## amorphous In0.77Ti0.11Si0.06Ga0.06O1.585
ML-r²SCAN results
remark: a learned potential made the glass
static dielectric constant: 16.3

## BiKMoO8Y2 (P1)
ML-r²SCAN results
static dielectric constant: 16.1

## amorphous Si0.75La0.25O1.875
ML-r²SCAN results
remark: a learned potential made the glass
formation energy: -3.12 eV/atom

## GaAs0.4375Sb0.5625/ZnS0.625Te0.375 on GaP0.875Sb0.125(110)
ML-HSE06 + spin-orbit coupling results
remark: this method failed a lab check
electron barrier from the first layer into the second: 0.38 eV

## film of body-centered tetragonal In(001) on hexagonal TiB2(0001), coincidence cell 4
ML-r2SCAN+rVV10 results
remark: this method failed a lab check
work of separation: 3.17 J/m²

## RuO2F2 (P41212)
ML-HSE results
predicted band gap: 1.20 eV

## Ca2CuGa (I4/mmm), neutral Cu vacancy, Cu-rich
ML-r²SCAN results
formation energy: 0.27 eV

## CoCrSiV (F-43m)
ML-r²SCAN results
mean linear thermal expansion at 300 K: 6.7 ppm/K

## film of Au3Cu on Si(111), with segregated Al
ML-r2SCAN with HSE06 band edges results
remark: this method failed a lab check
electron barrier: 0.72 eV

## LaOSnBi (Pmmm)
ML-r2SCAN+rVV10 results
bulk modulus: 64 GPa

## crystalline Ti3Nb on amorphous Al2O3
ML-r²SCAN results
remark: a learned potential made the glass
unrelaxed work of separation: 4.22 J/m²

## ML ZrNCl in contact with Ru(10-11)
ML-r2SCAN+rVV10 with HSE06 band edges results
remark: this method failed a lab check
electron barrier: 0.08 eV